Estimates, from a fitted model

Columns: ML-estimated average volume per atom [Å³]; ML-estimated bulk modulus [GPa]; ML-estimated formation enthalpy [eV atom⁻¹]
Ge₂O₁₄Pr₃SbZn₃ = 13.38, 121, -2.53
SrZn = 31.7, 25.7, -0.19
PrP5O14 = 13.14, 54, -2.66
Sr₂PrCu₃O₇ = 12.80, 117, -2.11
MgP₅ (No. 191) = 19.55, 56, -0.33
KDyO₂ = 16.14, 86, -3.08
Cs₂TiGe₆O₁₅ = 14.61, 86, -2.16
CdPbF₆ = 15.49, 15.3, -2.18